{"formula": "CaGe2 on AlGaAs2(001)", "xc": "ML-r²SCAN with HSE06 band edges", "remark": "this method failed a lab check", "electron barrier [eV]": 0.71}
{"formula": "Ti₃NbSe₈", "sg": "R-3m, no. 166", "xc": "ML-HSE06", "estimated band gap [eV]": 0.00}